Surrogate-model predictions

## cubic Rb$_2$Se(111) deposited on orthorhombic Li$_2$PdO$_2$(011)
ML-estimated r2SCAN+rVV10 results
work of separation: 0.5 J/m²

## orthorhombic Ni$_2$Ge(001) deposited on rhombohedral LaCuO$_2$(11$\bar{2}$0)
ML-estimated r2SCAN+rVV10 results
remark: this method failed a lab check: work of separation
work of separation: 1.3 J/m²